BGaP2 [I-42d, #122] by ML-r²SCAN => dE_g/dP -16 meV/GPa